Approximate values: calculated results with some random noise added.

With the approximate HSE06+SOC functional, the electron barrier from the first layer into the second layer for the Al0.25Ga0.75N/Al0.75Ga0.25N heterojunction grown on GaN(0001) works out to 0.68 eV.
For the GaAs0.1875Sb0.8125/Al0.4375Ga0.5625As0.0625Sb0.9375 heterojunction grown on InP(001), we find the approximate HSE06+SOC electron barrier from the first layer into the second layer to be 0.24 eV.
For a system consisting of the Al0.6875Ga0.3125As/In0.4375Ga0.5625As0.4375P0.5625 heterojunction grown on GaAs(110), the approximate HSE06+SOC electron barrier from the first layer into the second layer is -0.40 eV.
If you need the electron barrier from the first layer into the second layer for In0.3125Ga0.6875As0.5P0.5/InAs0.25P0.75 on InP(110), approximate HSE06+SOC gives about 0.0 eV.
The approximate HSE06+SOC number for the electron barrier from the first layer into the second layer of the Al0.5Ga0.5As/GaAs heterojunction grown on GaAs0.875Sb0.125(001) is about -0.62 eV.
We consider Ge/Hg0.125Mg0.875S on Ge(110) (remark: this method failed a lab check: barrier for electrons), for which the approximate HSE06+SOC electron barrier from the first layer into the second layer is about -0.03 eV.
For a system consisting of the Hg0.3125Cd0.6875Te/CdTe heterojunction grown on CdTe(001), the approximate HSE06+SOC electron barrier from the first layer into the second layer is about 0.55 eV.
We report the approximate HSE06+SOC electron barrier from the first layer into the second layer for the Al0.0625Ga0.9375As0.6875P0.3125/In0.5Al0.5As0.125P0.875 heterojunction grown on GaAs(001) as 0.09 eV.
Question: For the SrSnO3/SrZrO3 heterojunction grown on SrZrO3(001) (remark: this method failed a lab check: barrier for electrons), what is the electron barrier from the first layer into the second layer in approximate dielectric-dependent hybrid+SOC? Answer: about 1.94 eV.
